Calculated results with some random noise added

alpha-quartz SiO2 (P3221), nearest-neighbor pair of a Zr atom occupying a Si site and B on the Si site | approximate HSE06 | ε(0/-1) − E_V: 2.13 eV
zinc-blende SiGe (F-43m), Sn_Ge substitutional defect immediately neighbouring the H interstitial, an ordered alloy | approximate HSE06 (remark: Sn_Ge–H_i(+1) can rearrange into a lower defect) | +1/-1 level, VBM-referenced: 0.54 eV